formula & symmetry & system & theory & surface energy [J/m²] \\
\hline
KCoGa4 & Pmma & (001) surface & ML-DFT (r2SCAN) & 0.3 \\